Estimated by a model fitted to DFT

When a Rh2P(110)/CuInS2(110) stack is calculated with estimated r2SCAN+rVV10 (remark: this method failed a lab check: work of separation), the work of separation is 1.79 J/m^2.

When a Mo3Si(100)/Sb2TeSe2(0001) stack is calculated with estimated r2SCAN+rVV10 (remark: this method failed a lab check: work of separation), the work of separation is 2.27 J/m^2.

We ran estimated r2SCAN+rVV10 on a Pt2Si3(0001)/In(101) stack and found that its work of separation is 1.95 J/m^2.

We ran estimated r2SCAN+rVV10 on P42/mnm ZnF2(101) on Fm-3m LiI(110) and found that its work of separation is 0.67 J/m^2.

We ran estimated r2SCAN+rVV10 on a CaTi2O4(001)/ZnCl2(010) stack (remark: this method failed a lab check: work of separation) and found that its work of separation is 1.39 J/m^2.

When a Cu(100)/cubic ZnS(111)B stack is calculated with estimated r2SCAN+rVV10 (remark: this method failed a lab check: work of separation), the work of separation is 1.37 J/m^2.

We ran estimated r2SCAN+rVV10 on I-4 Cu2ZnGeTe4(100) on Fm-3m NiO(100) and found that its work of separation is 0.62 J/m^2.

We ran estimated r2SCAN+rVV10 on a TiN(100)/PbS(111) stack (remark: this method failed a lab check: work of separation) and found that its work of separation is 0.47 J/m^2.

When I4/mmm MoSi2(101) on P63/mmc CuS(0001) is calculated with estimated r2SCAN+rVV10, the work of separation is 1.94 J/m^2.

We ran estimated r2SCAN+rVV10 on a Cu3Ge(001)/MgSiAs2(110) stack (remark: this method failed a lab check: work of separation) and found that its work of separation is 1.36 J/m^2.

We ran estimated r2SCAN+rVV10 on a ZrC(100)/SiC2N4(100) stack (remark: this method failed a lab check: work of separation) and found that its work of separation is 1.15 J/m^2.

We ran estimated r2SCAN+rVV10 on a Ta5B6(010)/PaAs2(001) stack and found that its work of separation is 2.41 J/m^2.

We ran estimated r2SCAN+rVV10 on a CaF2(111)/InSe(0001) (P-6m2) stack and found that its work of separation is 0.31 J/m^2.

When Os(0001) on InTaO4(−111) (wolframite structure) is calculated with estimated r2SCAN+rVV10 (remark: this method failed a lab check: a work of adhesion's change between two substrates), the work of separation is 1.55 J/m^2.

We ran estimated r2SCAN+rVV10 on a Ti(0001)/V(100) stack and found that its work of separation is 4.28 J/m^2.

We ran estimated r2SCAN+rVV10 on a tetragonal YSi2(103)/YCuS2(100) stack (remark: this method failed a lab check: work of separation) and found that its work of separation is 0.86 J/m^2.

When an Ag(110)/Rh(110) stack is calculated with estimated r2SCAN+rVV10, the work of separation is 2.93 J/m^2.

We ran estimated r2SCAN+rVV10 on a Ra(100)/BaSnO3(100) stack (remark: this method failed a lab check: work of separation) and found that its work of separation is 1.91 J/m^2.

We ran estimated r2SCAN+rVV10 on a ZrC(100)/SrP(10-10) stack (remark: this method failed a lab check: work of separation) and found that its work of separation is 1.24 J/m^2.

We ran estimated r2SCAN+rVV10 on a NiSi(111)/RbH(110) stack (remark: this method failed a lab check: work of separation) and found that its work of separation is 1.6 J/m^2.

When C2/m TiO(20-1) on P4/nmm PaAs2(001) is calculated with estimated r2SCAN+rVV10, the work of separation is 1.73 J/m^2.

We ran estimated r2SCAN+rVV10 on Zr(0001) on Si-ended Mo3Si(110) (remark: this method has passed no lab check, and failed one on pairs that react) and found that its work of separation is 4.11 J/m^2.

When a NbAu2(10-11)/CaCl2(100) stack is calculated with estimated r2SCAN+rVV10 (remark: this method failed a lab check: work of separation), the work of separation is 0.78 J/m^2.

When a Ni3C(10-14)/LaBi(100) stack is calculated with estimated r2SCAN+rVV10, the work of separation is 2.18 J/m^2.

When I4/mmm Ba2ZrO4(001) on Fd-3m C(111) is calculated with estimated r2SCAN+rVV10, the work of separation is 0.1 J/m^2.

We ran estimated r2SCAN+rVV10 on a RhSi(111)/BaTiSi3O9(0001) stack (remark: this method failed a lab check: work of separation) and found that its work of separation is 1.68 J/m^2.

We ran estimated r2SCAN+rVV10 on a Cu2CdGeTe4(001)/LiF(100) stack and found that its work of separation is 0.23 J/m^2.

When P63mc InN(11-20) on I-42d CdGeAs2(100) is calculated with estimated r2SCAN+rVV10, the work of separation is 1.4 J/m^2.

When a Rh(110)/RbTmS2(10-11) stack is calculated with estimated r2SCAN+rVV10 (remark: this method failed a lab check: work of separation), the work of separation is 1.52 J/m^2.

When a Nb3Ge(110)/Nb(100) stack is calculated with estimated r2SCAN+rVV10, the work of separation is 4.54 J/m^2.

When Pm-3m NbIr3(111) on P-3m1 HfS2(0001) is calculated with estimated r2SCAN+rVV10 (remark: this method failed a lab check: work of separation), the work of separation is 1.33 J/m^2.

When a CuS2(100)/NbGa3(001) stack is calculated with estimated r2SCAN+rVV10, the work of separation is 2.22 J/m^2.